Estimates for ideal, clean interfaces

| Compound | Method | Remark | Result |
|---|---|---|---|
| LuMg(110) (Pm-3m)/RbHoSe2(10-14) (R-3m) stack | surrogate r2SCAN+rVV10 | this method failed a lab check: work of separation | interface separation energy 1.07 J/m2 |
| Ca(111) on a MoB(110) substrate | surrogate r2SCAN+rVV10 | this method has passed no lab check, and failed one on pairs that react | work of interfacial separation per unit area 2.46 J/m2 |
| HfSi(210) (Pnma)/HfSi2(010) (Cmcm) stack | surrogate r2SCAN+rVV10 | - | interface separation energy 3.25 J/m2 |
| SrCuAs(11-20) (P6_3/mmc)/SrCl2(111) (Fm-3m) stack | surrogate r2SCAN+rVV10 | - | interface separation energy 0.43 J/m2 |